# Output of a DFT surrogate for materials that may not exist

ML-r2SCAN gives a neutral Si monovacancy (V(Si)) in wurtz-stannite Ag2ZnSiS4 (Si-rich) a defect formation energy of 4.88 eV.

ML-r²SCAN+rVV10 gives a neutral Te monovacancy (V(Te)) in Cu2CdGeTe4 (space group I-42m) (Te-rich) a defect formation energy of 1.97 eV.

ML-r2SCAN gives a neutral Zn monovacancy (V(Zn)) in Zn2SbN3 (space group Cmc2_1) (Zn-rich) a defect formation energy of 4.46 eV.

ML-r²SCAN+rVV10 predicts that a neutral O monovacancy (V(O)) in K3Rb3In2H12O12 (space group P1) (O-rich) has a defect formation energy of 3.03 eV.

ML-r2SCAN predicts that a neutral Si vacancy in SmTlSi (space group Cmcm) (Si-rich) has a defect formation energy of 1.44 eV.

ML-r2SCAN predicts that a neutral Mg vacancy in Mg2HfO4 (space group C2/m) (Mg-rich) has a defect formation energy of 9.31 eV.

ML-r²SCAN+U gives a neutral O monovacancy (V(O)) in SrMn6O11 (space group Cmc2_1) (O-rich) a defect formation energy of 2.45 eV.

ML-r²SCAN+U gives a neutral O monovacancy (V(O)) in NiGa2O4 (space group P4_122) (O-rich) a defect formation energy of 4.96 eV.

ML-r2SCAN predicts that a neutral Ni monovacancy (v(Ni)) in V4Fe6Co6Ni9 (space group Amm2) (Ni-rich) has a defect formation energy of 1.65 eV.

ML-r2SCAN gives a neutral N vacancy in Y8ZrNb4N11 (space group P-1) (N-rich) a defect formation energy of 3.50 eV.

ML-r²SCAN+rVV10 gives a neutral Se monovacancy (V(Se)) in Tl2Sn2Se3 (space group P2_1/c) (Se-rich) a defect formation energy of 2.05 eV.

ML-r2SCAN predicts that a neutral Ca vacancy in Ca4Mg3Ag2Zn3P8 (space group P3m1) (Ca-rich) has a defect formation energy of 4.79 eV.

ML-r²SCAN+rVV10 predicts that a neutral Br vacancy in K2AgSbBr6 (space group Fm-3m) (Br-rich) has a defect formation energy of 2.11 eV.

ML-r²SCAN+rVV10 gives a neutral As vacancy in Sr3In2As4 (space group Pnnm) (As-rich) a defect formation energy of 2.36 eV.

ML-r2SCAN predicts that a neutral C monovacancy (V(C)) in Y3CoC4 (space group P-1) (C-rich) has a defect formation energy of 1.50 eV.

ML-r2SCAN gives a neutral Ti vacancy in TiN (space group Fm-3m) (Ti-rich) a defect formation energy of 2.93 eV.